Properties predicted by machine learning for real and hypothetical materials (not calculations).

Within ML-DFT-r2SCAN, ZnO(0001) covered by Cr is found to have an interfacial energy γ of 0.2 J m⁻². Si(001) covered by ScIn3, with interfacial Bi was studied in ML-DFT-r2SCAN, where its interfacial energy γ equals 0.8 J m⁻². BeTe(001) covered by Zr5Si3 was studied in ML-DFT-r2SCAN, where its interfacial energy γ equals 0.6 J m⁻². GaAs(110) covered by Pt3In was studied in ML-DFT-r2SCAN, where its interfacial energy γ equals 0.3 J m⁻². AlGaN2(10-10) covered by ZrAs was studied in ML-DFT-r2SCAN, where its interfacial energy γ equals 0.7 J m⁻². BeTe(001) covered by Y was studied in ML-DFT-r2SCAN, where its interfacial energy γ equals -1.6 J m⁻². AlGaSb2(110) covered by VNi3 was studied in ML-DFT-r2SCAN, where its interfacial energy γ equals 0.6 J m⁻². Within ML-DFT-r2SCAN, BAs(110) covered by LaSi2 is found to have an interfacial energy γ of 0.2 J m⁻².